These calculated values have been blurred a little, so none is exact

rutile GeO2, V_Ge-H_i pair by approximate HSE06 (remark: the host may rearrange around v_Ge–H_i(0); v_Ge–H_i can rearrange into a lower defect; v_Ge(0) can rearrange into a lower defect; the host may rearrange around v_Ge(0); v_Ge can rearrange into a lower defect) → binding energy of the neutral pair 4.59 eV
wurtzite GaN, complex of B at a Ga site and a F_i interstitial by approximate HSE06 (remark: B_Ga–F_i(+1) can rearrange into a lower defect; B_Ga–F_i can rearrange into a lower defect; the host may rearrange around B_Ga–F_i(+1)) → thermodynamic +1/0 level above the valence band 0.9 eV
zinc-blende GaP, vacancy of Ga next to interstitial H by approximate HSE06 → 0/-1 charge-state transition energy above the VBM 0.33 eV
zinc-blende InP, nearest-neighbour pair of a single Sn atom replacing In and the In vacancy by approximate HSE06 (remark: Sn_In–v_In can rearrange into a lower defect) → (-1/-2) level measured from the valence band maximum 0.82 eV
α-SnO, Ga on Sn's site next to K on Sn's site by approximate HSE06 → transition level above valence band (0/-2) 0.75 eV
α-Al2O3, nearest-neighbour pair of the La-on-Al substitution and C on the Al sublattice by approximate HSE06 (remark: C_Al–La_Al(-4) has rearranged away from the named sites; the host may rearrange around C_Al–La_Al(-4); C_Al–La_Al(-4) may not be converged; C_Al–La_Al(-5) can rearrange into a lower defect; C_Al–La_Al(-5) has rearranged away from the named sites; the host may rearrange around C_Al–La_Al(-5); C_Al–La_Al(-5) may not be converged) → transition level below conduction band (-4/-5) 0.83 eV
bulk 2H-MoS2, Cl_S-H_i pair by approximate HSE06 → thermodynamic 0/-1 level above the valence band 1.63 eV
zinc-blende GaAs, complex of Be on the Ga sublattice and the Si-on-As substitution at nearest-neighbour separation by approximate HSE06 → energy released by the reaction Be_Ga(-1) + Si_As(-1) + 2 h⁺ → Be_Ga–Si_As(0) 0.4 eV